Values estimated by a neural network (not calculations).

Calculations on IPr3S8Si2 (No. 15) with ML-r2SCAN meta-GGA (remark: 4f levels left out) yield an estimated direct gap Eg^dir of 3.0 eV.

With ML-HSE06 hybrid DFT, we obtain for F2OZn (No. 1) an estimated direct gap Eg^dir of 4.1 eV.

With ML-HSE06 hybrid DFT, we obtain for AcAlBaSe4 (No. 11) an estimated direct gap Eg^dir of 2.5 eV.

Calculations on FeS3Y (No. 1) with ML-HSE06 hybrid DFT yield an estimated direct gap Eg^dir of 1.8 eV.